Estimated by a model fitted to DFT

ML-r2SCAN+rVV10 gives the orthorhombic ZrPtGe(001)/cubic Ge(111) interface (remark: this method failed a lab check: work of separation) a W_sep of 2.5 J/m^2.
ML-r2SCAN+rVV10 predicts that the cubic TiIr3(100)/hexagonal CuS(0001) interface has a W_sep of 3.4 J/m^2.
ML-r2SCAN+rVV10 gives the orthorhombic PdSi(101)/hexagonal Li3As(10-11) interface (remark: this method failed a lab check: work of separation) a W_sep of 1.2 J/m^2.
ML-r2SCAN+rVV10 predicts that R-3m NaInSe2(10-14) on I4/mmm Sr3Ti2O7(001) has a W_sep of 0.4 J/m^2.
ML-r2SCAN+rVV10 gives Pm-3m HoTl(110) on P6/mmm FeSn(20-21) a W_sep of 2.1 J/m^2.
ML-r2SCAN+rVV10 gives CuPd(110)/TiN(110) (rock salt type) (remark: this method has passed no lab check, and failed one on pairs that react) a W_sep of 3.3 J/m^2.
ML-r2SCAN+rVV10 predicts that the tetragonal Zr2Ni(101)/tetragonal MgF2(100) interface (remark: this method failed a lab check: work of separation) has a W_sep of 0.8 J/m^2.
ML-r2SCAN+rVV10 gives Be(0001)/La-ended La2SiO5(010) (X1 oxyorthosilicate type) (remark: this method failed a lab check: a work of adhesion's change between two substrates) a W_sep of 0.9 J/m^2.
ML-r2SCAN+rVV10 predicts that the tetragonal Sr3SiO5(101)/trigonal Ge2As2Te5(0001) interface has a W_sep of 0.7 J/m^2.
ML-r2SCAN+rVV10 predicts that the orthorhombic VB(010)/orthorhombic AlGaN2(010) [wurtzite (10-10)] interface (remark: this method failed a lab check: work of separation) has a W_sep of 2.9 J/m^2.
ML-r2SCAN+rVV10 gives the trigonal Pr2O3(0001)/zinc-blende AgI(110) interface a W_sep of 0.4 J/m^2.
ML-r2SCAN+rVV10 gives the cubic SrHg(110)/bct In(101) interface a W_sep of 1.3 J/m^2.
ML-r2SCAN+rVV10 gives the orthorhombic V6Si5(010)/NaCl-type TbN(100) interface (remark: this method failed a lab check: work of separation) a W_sep of 2.5 J/m^2.
ML-r2SCAN+rVV10 gives P4/mmm MnIr(112) on P4/nmm SmSF(001) (remark: this method failed a lab check: work of separation) a W_sep of 1.8 J/m^2.
ML-r2SCAN+rVV10 predicts that the cubic ZrN(100)/tetragonal Mo5Ge3(110) interface has a W_sep of 2.4 J/m^2.
ML-r2SCAN+rVV10 predicts that the face-centered cubic Rh(100)/monoclinic TiO(20-1) interface has a W_sep of 4.2 J/m^2.
ML-r2SCAN+rVV10 predicts that P63/mmc WS2(0001) on I41/amd SrCu2O2(101) has a W_sep of 0.5 J/m^2.
ML-r2SCAN+rVV10 predicts that Pm-3m MgPd(110) on P-3m1 SrMg2N2(0001) (remark: this method failed a lab check: work of separation) has a W_sep of 1.3 J/m^2.
ML-r2SCAN+rVV10 predicts that the cubic Ge(110)/tetragonal Ba2CaWO6(112) interface has a W_sep of 1.2 J/m^2.
ML-r2SCAN+rVV10 gives the trigonal SiO2(01-11)/cubic RbCl(100) interface a W_sep of 0.4 J/m^2.
ML-r2SCAN+rVV10 gives Fm-3m Pd(111) on P4/mbm Nb3Si2(100) a W_sep of 4.5 J/m^2.
ML-r2SCAN+rVV10 gives the orthorhombic Ir2Si(100)/orthorhombic perovskite NdScO3(101) interface (remark: this method failed a lab check: work of separation) a W_sep of 2.3 J/m^2.
ML-r2SCAN+rVV10 predicts that the face-centered cubic Au(110)/orthorhombic ZrSi(010) interface has a W_sep of 2.5 J/m^2.
ML-r2SCAN+rVV10 gives the hexagonal Zn(10-10)/hexagonal MoS2(0001) interface (remark: this method failed a lab check: work of separation) a W_sep of 0.4 J/m^2.